ML estimates for materials that may not exist (not calculations)

According to ML-r²SCAN+rVV10, Cs<sub>2</sub>C<sub>14</sub>Te<sub>3</sub> in P1, no. 1 has a bulk modulus of 57 GPa.
At the ML-PBEsol level, Pu2C3-type Y<sub>2</sub>C<sub>3</sub> shows a bulk modulus of 124 GPa.